Properties predicted by machine learning for real and hypothetical materials

Within ML-DFT-r2SCAN, BaMgZnFe (space group R3m) is found to have a density of states at the Fermi energy of 0.6 per eV per atom.
Within ML-DFT-r2SCAN, RbMgIrH₆ (space group P4̄3m) is found to have a predicted Eg^dir (with SOC) of 3.8 eV.